Surrogate-model predictions

estimated r2SCAN+rVV10 gives NdCd(111) covered by HfIr3(100) a work of separation (WoS) of 4.18 J/m².
estimated r2SCAN+rVV10 gives R3m NiS(11-20) on P63/mmc Ta2GaC(0001) a work of separation (WoS) of 4.02 J/m².
estimated r2SCAN+rVV10 predicts that Pbcn V2C(010) on Fm-3m Ni(111) has a work of separation (WoS) of 4.6 J/m².
estimated r2SCAN+rVV10 gives Ho(0001) covered by ZrPtGe(101) a work of separation (WoS) of 3.47 J/m².
estimated r2SCAN+rVV10 gives CsF(100) covered by AgBr(100) a work of separation (WoS) of 0.33 J/m².
estimated r2SCAN+rVV10 predicts that CaO2H2(0001) covered by hexagonal C(0001) (remark: this method failed a lab check: work of separation) has a work of separation (WoS) of 0.3 J/m².
estimated r2SCAN+rVV10 predicts that PtGeSe(100) covered by Ag(110) (remark: this method failed a lab check: work of separation) has a work of separation (WoS) of 1.53 J/m².
estimated r2SCAN+rVV10 gives SrNiF6(10-10) covered by Pd2Si(10-10) (remark: this method failed a lab check: work of separation) a work of separation (WoS) of 2.56 J/m².